Estimates, from a fitted model

# ML-estimated band gap [electronvolts]; ML-estimated bulk modulus B [gigapascals]; ML-estimated Debye temperature Θ_D [kelvins]
Ca₂AlTaO₆ is 4.97 181 590
Mg3Li3EuCu2As5 is 0.91 51 297
Al2S0.75Se2.25 is 3.38 37.5 275
Cd₂NdInSe₅ is 1.79 47.1 198
SmCd₂InSe₅ is 1.79 46.8 198
Al₂Ga₃Sb₄As is 1.07 61 289
LaNdTe3 is 0.86 52 192
Cr₃O₈ is 1.14 22.8 269
In₆O₇ is 1.60 125 341
PbTi₀.₃Mn₀.₇P₂O₈ (space group C2/c) is 2.15 69 385
Hg₀.₀₁Zn₀.₉₉YBS₄ is 3.08 66 340
Mg₈S₇Se is 4.91 73 502
C₂H₈S₂ICl₃O₄ is 4.13 9.1 185
CdTiAs₂ is 0.69 64 232
SrSnCu2Se4 is 1.59 42.8 218
Cu2ZnGe0.81Si0.19Se4 is 1.46 69 269
ScNi₀.₉₆Co₀.₀₄Sb is 0.29 108 397
Li2GeWO6 is 4.00 104 478
Mg₀.₆Zn₀.₄S is 4.35 65 353
La₂Be₂SiO₇ (space group P-42₁m) is 6.53 147 541
TmPtSbO6 is 2.40 169 399
CeTa₂Tl₂S₇ is 1.03 40.7 190
Lu₀.₃₃Dy₀.₆₇VO₄ is 3.63 135 410
Cs₀.₈K₀.₂SbSe₂ is 1.63 16.3 134